Estimates only: a machine-learned model predicted what each named method would give, and no value below is a calculation or measurement. Some random noise has been added.

ML-r2SCAN predicts the dopant segregation energy for the Si_Ge substitutional defect at the interface between BaSi (relaxed from COD 2311051) and Ge(111) (remark: an idealized interface) to be 0.5 eV.
Entry for the phosphorus-chromium pair (P_Ge–Cr_Ge) in Ge: ML-HSE06 binding energy E_b for neutral defects (positive if bound) = 1.5 eV.
The short answer is that the ML-HSE06 binding energy (cost of moving the two defects far apart, all species neutral) for MoS2 monolayer containing a single Br atom replacing S and the C adatom as nearest neighbours is -0.06 eV.
The pairing energy for neutral pair from neutral constituents (energy released on pairing) for a cobalt–iron defect pair (Co$_{\mathrm{Sn}}$–Fe$_{\mathrm{i}}$) in tetragonal tin monoxide, according to ML-HSE06, is 0.8 eV.
For vanadium substituting for Ge next to Zn in an interstitial position in zinc-blende SiGe (F$\bar{4}$3m, ordered mixed crystal), we find the ML-HSE06 pairing energy (neutral pair from neutral constituents, positive means attraction) to be about 1.6 eV.
The ML-HSE06 prediction for the pairing energy (isolated neutral defects minus neutral pair, positive if bound) of one O atom adsorbed on the sheet and an empty W lattice site in adjacent positions in the WSe2 monolayer lattice is about 1.0 eV.
For a film of Sr(111) on V2C(111) with a sheet density of 2.2e14 S atoms per cm² at the interface (remark: this method has passed no lab check, and failed one on pairs that react), the separation energy per unit area (after relaxation, impurity kept on the side that minimizes the energy) at the ML-r2SCAN+rVV10 level of theory is 1.8 J m⁻².
In the ML-r2SCAN description of P substituting for Ge at the junction of YSi and Ge(110) (remark: an idealized interface), the segregation energy (best interface site versus semiconductor bulk, negative values favour pile-up) is about -1.1 eV.
The table lists the ML-HSE06 overall cluster binding energy (all species neutral, positive when more stable than the fully separated parts) for the vacancy-dopant cluster GaSb2V in diamond cubic Si (No. 227) as about 4.3 eV.
